Surrogate-model predictions

* Li (110)–ilmenite-structured ZnTiO3 (10−14) interface: estimated r²SCAN+rVV10 (remark: this method failed a lab check: a work of adhesion's change between two substrates) work of separation 1.92 J/m²
* Fe3Al (100) on top of SrO (100): estimated r²SCAN+rVV10 (remark: this method failed a lab check: work of separation) work of separation 1.34 J/m²
* Ca (001)–Sr-terminated orthorhombic perovskite-structured SrZrO3 (010) interface: estimated r²SCAN+rVV10 (remark: this method failed a lab check: a work of adhesion's change between two substrates) work of separation 0.7 J/m²
* Cr (110)–N-terminated antiperovskite-structured Ti3AlN (111) interface: estimated r²SCAN+rVV10 (remark: this method has passed no lab check, and failed one on pairs that react) work of separation 4.13 J/m²
* α-W (110) on top of RbYS2 (0001): estimated r²SCAN+rVV10 (remark: this method failed a lab check: work of separation) work of separation 0.28 J/m²
* Yb (111) on top of Ca4P2O (110): estimated r²SCAN+rVV10 (remark: this method failed a lab check: work of separation) work of separation 0.92 J/m²
* RuAl (100) on top of TaAs (001): estimated r²SCAN+rVV10 work of separation 5.76 J/m²
* Pm-3m ScPt3(100) on Fm-3m ZrN(100): estimated r²SCAN+rVV10 work of separation 3.21 J/m²
* P63/mmc Mg(10-11) on Pm-3m BaMoO3(111): estimated r²SCAN+rVV10 work of separation 1.62 J/m²
* Ag (100) on top of CaP (10-10): estimated r²SCAN+rVV10 (remark: this method failed a lab check: work of separation) work of separation 1.56 J/m²
* Nb5B6 (010) on top of SbI3 (10-11): estimated r²SCAN+rVV10 (remark: this method failed a lab check: work of separation) work of separation 2.39 J/m²
* Pmn21 Cu2CdSiS4(110) on Fd-3m ZnFe2O4(111): estimated r²SCAN+rVV10 work of separation 0.98 J/m²
* MoB2 (10-14) on top of YMg (100): estimated r²SCAN+rVV10 work of separation 3.06 J/m²
* Tl (0001) on top of Pr2O2Te (101): estimated r²SCAN+rVV10 (remark: this method failed a lab check: work of separation) work of separation 0.64 J/m²
* Sc3InN (111) on top of Cu (110): estimated r²SCAN+rVV10 work of separation 3.06 J/m²
* TaAs (103) on top of Cu (110): estimated r²SCAN+rVV10 work of separation 2.31 J/m²